Surrogate-model predictions

{"compound": "Pa(110)/6H SiC(0001)A stack", "method": "estimated r2SCAN+rVV10", "remark": "this method failed a lab check: work of separation", "ideal work of separation (W_sep) [J m-2]": 5}
{"compound": "TaS2(0001)/MgB7(001) stack", "method": "estimated r2SCAN+rVV10", "remark": "this method failed a lab check: work of separation", "ideal work of separation (W_sep) [J m-2]": 1.39}